Estimates, from a fitted model

Columns: ML-estimated Debye temperature [kelvin]; ML-estimated atomic volume Ω [Å³]; ML-estimated enthalpy of formation [eV/atom]; ML-estimated heat conductivity [W/m·K]; ML-estimated shear modulus G [GPa]
Mn0.9Co2.1Si2Te6: 200 24.6 -0.27 1.42 19.5
Nb20.4Ru5.358Rh0.342Ge3.9: 400 16.64 -0.34 12.8 98
La11Al9Pd4: 240 25.5 -0.64 3.58 26.9
Eu2CuSi3: 310 21.8 -0.63 5.5 45.2
LuCo6Sn6: 370 16.73 -0.23 11.0 74
SrCu3Ru4O12: 500 10.39 -1.3 6.0 79
Eu5Y3O12: 390 15.28 -3.7 4.38 60
Sr3La2Cr4O12: 500 12.39 -3.0 2.70 91